Machine-learning estimates, not calculations

Within ML-estimated r2SCAN+rVV10, Pbcn Mo2C(111) on I41/a CaWO4(101) (remark: this method failed a lab check: work of separation) is found to have a W_sep of 1.4 J/m2.

Within ML-estimated r2SCAN+rVV10, fcc Al (100) on top of monoclinic Nb2Se (001) is found to have a W_sep of 1.3 J/m2.

Within ML-estimated r2SCAN+rVV10, tetragonal TiAl (110) on top of rhombohedral Ca2PI (10-14) (remark: this method failed a lab check: work of separation) is found to have a W_sep of 0.9 J/m2.

cubic V3Sb (100) on top of tetragonal Ti5Si4 (101) was studied in ML-estimated r2SCAN+rVV10, where its W_sep equals 3.9 J/m2.